Machine-learning estimates, not calculations

ML-predicted r2SCAN+rVV10 predicts that a HoMg(110)/ScNi2(100) junction has a work of separation of 2.98 J/m2.